Surrogate-model predictions

We ran estimated HSE06 hybrid DFT on Pd migration by the interstitial mechanism in HfO2 in Pca21 (polar orthorhombic, charge +2) and found that its migration barrier is 2.28 eV.

When Ge on B's site next to interstitial Cl in BN in F-43m is calculated with ML-HSE06 hybrid DFT (remark: shallow levels aren't counted), the (2+/1+) charge transition level above the VBM is 2.65 eV.

We ran ML-r2SCAN meta-GGA on vacancy-mediated P diffusion on the Au sublattice in gold in Fm$\bar{3}$m (fcc) and found that its migration barrier is 0.27 eV.

We ran estimated HSE06 hybrid DFT on a F-for-O substitution paired with a C-for-O substitution in cubic yttrium(III) oxide (remark: shallow levels aren't counted) and found that its (5+/3+) charge transition level above the VBM is 2.43 eV.

We ran ML-predicted r2SCAN meta-GGA on Ag diffusing interstitially in ordered In$_{0.5}$Ga$_{0.5}$As in P$\bar{4}$m2 (ordered zinc-blende, 2+ charge state) and found that its migration barrier is 0.47 eV.

We ran ML-HSE06 hybrid DFT on interstitial vanadium paired with interstitial N in c-silicon and found that its pair binding energy (Fermi energy at the conduction band edge, energy cost of separating the pair) is 2.13 eV.

We ran surrogate HSE06 hybrid DFT on interstitial C next to interstitial vanadium (V, which isn't a vacancy) in bixbyite In2O3 in Ia-3 (remark: shallow levels aren't counted) and found that its (7+/5+) charge transition level above the VBM is 1.08 eV.

We ran ML-r2SCAN meta-GGA on B migration by the interstitial mechanism in AlAs in F-43m (zinc-blende, charge +3) and found that its migration barrier is 0.89 eV.